Estimated by a model fitted to DFT

| compound | case | method | remark | result |
|---|---|---|---|---|
| cuprite Cu2O | nearest-neighbor pair of Ti at a Cu site and I at an O site | ML-estimated HSE06 | shallow levels aren't counted | transition level for +2/0 relative to the VBM 0.75 eV |
| α-Al2O3 | Sn substituting for Al immediately neighbouring an extra C atom between lattice sites | ML-HSE06 | shallow levels aren't counted | thermodynamic +5/+3 level above the valence band 1.35 eV |